Crystal	Space group	System	Theory	Remark	Result
Fr2I6Zr	Fm-3m	at 300 K	ML-r2SCAN+rVV10	-	phonon thermal conductivity of the isotopically pure crystal 0.36 W m⁻¹ K⁻¹
amorphous SiO2/HfO2 with a mixed-oxide dipole layer (75% Zr, 25% Ce)	-	-	ML-DFT (r2SCAN)	a learned potential made the glass; this method failed a lab check; the HfO2 is largely crystalline	threshold voltage shift ΔV_th -0.294 V
cubic LaNi2(100)/hexagonal ZnO(10-10)	-	-	ML-r2SCAN+rVV10 with HSE06 band edges	this method failed a lab check	φ_Bn -0.21 eV
CuGeK3Si3	P2221	-	ML-DFT (r2SCAN)	without LO-TO splitting	highest optical phonon frequency at Γ 460 cm⁻¹
non-crystalline C0.69Na0.24H0.07 (mass density 1.889 g cm⁻³)	-	-	ML-r2SCAN+rVV10	a learned potential made the glass	formation energy E_f 0.14 eV per atom
Ga2Ni3Ge2	P6/mmm	Ge migration by the interstitial mechanism, path: the easiest	ML-r2SCAN on a learned potential's paths	-	E_mig 0.49 eV
OsSi4P4	P1	(01-1) surface	ML-r2SCAN+rVV10	-	surface energy σ 1.64 J/m²
AcCs3O8V2	I4/m	-	ML-r2SCAN+U and HSE06	-	ε_s 11.4
Dy6NpO12	C2	(101) surface, from the bulk band edges	ML-DFT (r2SCAN)	4f levels left out	E_vac − E_VBM 5.89 eV
BePb26S27	Imm2	(011) surface plane	ML-r2SCAN+rVV10	-	E_vac − E_VBM 4.88 eV
MoN4Sc2	Imma	(001) surface plane, from the bulk band edges	ML-hybrid DFT (HSE06)	-	E_vac − E_VBM 5.69 eV
Pt3P/amorphous SiO2 interface	-	-	ML-DFT (r2SCAN)	a learned potential made the glass	W_sep (unrelaxed) 0.29 J/m²
non-crystalline zirconium aluminum oxynitride (Zr0.92Al0.08O0.452N1.006)	-	-	ML-DFT (r2SCAN)	a learned potential made the glass	dielectric constant κ (static) 29.2
CuNiZr	P-62m	-	ML-r2SCAN+rVV10	-	G 57 GPa
Al0.5625Ga0.4375As0.1875P0.8125/MgS heterojunction, (110) orientation, at the in-plane lattice constant of GaAs	-	-	ML-HSE06+SOC	this method failed a lab check	conduction band lineup (MgS measured from Al0.5625Ga0.4375As0.1875P0.8125) 0.32 eV
AsBrSe4Zn3	P63mc	-	ML-r2SCAN+rVV10	without LO-TO splitting	highest optical phonon frequency at Γ 287 cm⁻¹